formula & symmetry & functional & remark & predicted energy band gap [eV] \\
\hline
Y6Hf3Ta3Te16 & P3m1 & ML-HSE06 & - & 0.00 \\
Mn$_5$VO$_{12}$ & C2/m & ML-HSE06 & - & 2.36 \\
La$_2$NdAlBr$_3$ & P4/mmm & ML-HSE06 & 4f levels left out & 0.00 \\
Tb$_3$InN & Cm & ML-HSE06 & 4f levels left out & 0.00 \\
PtC$_{10}$N$_2$H$_8$Te$_2$Cl$_2$ & P-1 & ML-HSE06 & - & 2.42 \\
HgNi2F6 & P-31m & ML-HSE06 & - & 3.71 \\
FePd$_6$Se & P4/mmm & ML-HSE06 & - & 0.00 \\
BiYTe$_3$ & Cmc2$_1$ & an ML model of an optimally tuned hybrid with spin-orbit coupling & - & 1.05 \\
zircon-type ErCrO$_4$ & - & ML-HSE06 & 4f levels left out & 1.90 \\
AgF$_2$·2H$_2$O & C2/m & ML-HSE06 & - & 2.86 \\
LuY$_3$(AsO$_4$)$_4$ & Cm & ML-HSE06 & - & 5.89 \\
K$_4$Rb$_3$AlH$_6$I$_4$ & Cm & ML-GW (G0W0 from r2SCAN) & - & 6.00 \\